Surrogate-model predictions

The Mg–Zr complex (MgGa–ZrGa) in GaN was studied in ML-HSE06 hybrid DFT, where its pairing energy (neutral pair from neutral constituents, > 0 is attractive) equals 3.6 eV.

Within ML-predicted r2SCAN meta-GGA, diffusion of interstitial Ru in zircon-type HfSiO4 (q=0) is found to have a migration barrier of 0.97 eV.

The Zr–Ni complex (Zr_Al–Ni_i) in alpha-Al2O3 was studied in ML-HSE06 hybrid DFT, where its pairing energy (Fermi level at the conduction band minimum, > 0 is attractive) equals 1.33 eV.

Within surrogate HSE06 hybrid DFT, diffusion of the Zr_C-v_C complex in 4H-SiC (q=+1) is found to have a migration barrier of 5.81 eV.

The Nb–Se complex (NbHf–SeO) in monoclinic HfO2 (P2_1/c, monoclinic) was studied in ML-predicted HSE06 hybrid DFT, where its pairing energy ((Nb_Hf-Se_O)^+ from Nb_Hf^+ + Se_O^0, > 0 is attractive) equals 0.34 eV.

S on N's site next to interstitial Ni in wurtzite AlN (P63mc) was studied in estimated HSE06 hybrid DFT, where its pairing energy ((S_N-Ni_i)^0 from S_N^0 + Ni_i^0, > 0 is attractive) equals 0.66 eV.

Within estimated HSE06 hybrid DFT, the Al–Na complex (Al_Y–Na_i) in cubic Y2O3 (remark: shallow levels aren't counted) is found to have a charge-state transition level (2+/+) referenced to the VBM of 0.68 eV.

Within ML-predicted HSE06 hybrid DFT, interstitial Cl next to interstitial H in diamond cubic Si (Fd-3m) is found to have a pairing energy (Fermi level in the middle of the gap, > 0 is attractive) of 1.27 eV.

Within ML-predicted HSE06 hybrid DFT, the Be–Te complex (BeC–TeC) in C (Fd-3m, cubic) is found to have a pairing energy (neutral pair from neutral constituents, > 0 is attractive) of 8.22 eV.

F on N's site next to La on B's site in h-BN (P63/mmc) was studied in ML-estimated HSE06 hybrid DFT (remark: shallow levels aren't counted), where its charge-state transition level (+/0) referenced to the VBM equals 3.24 eV.

Within ML-estimated HSE06 hybrid DFT, La on Ga's site next to Y on Ga's site in beta-Ga2O3 (C2/m) is found to have a pairing energy (Fermi level at the conduction band minimum, > 0 is attractive) of 0.05 eV.

Within estimated r2SCAN meta-GGA, diffusion of the Sn_Zn-v_Zn complex in ZnO (q=-2) is found to have a migration barrier of 1.29 eV.

The La–Te complex (LaZr–TeO) in monoclinic ZrO2 (P2_1/c, monoclinic) was studied in estimated HSE06 hybrid DFT, where its pairing energy (neutral pair from neutral constituents, > 0 is attractive) equals 1.81 eV.

Within ML-predicted HSE06 hybrid DFT, the B–Se complex (BIn–SeP) in InP is found to have a pairing energy (Fermi level at the conduction band minimum, > 0 is attractive) of 0 eV.

The B–Hf complex (BSi–HfSi) in α-quartz SiO2 was studied in ML-estimated HSE06 hybrid DFT (remark: shallow levels aren't counted), where its charge-state transition level (0/−) under the CBM equals 5.68 eV.

Within ML-predicted r2SCAN meta-GGA, diffusion of interstitial Si in ZnTe (q=+2) is found to have a migration barrier of 0.71 eV.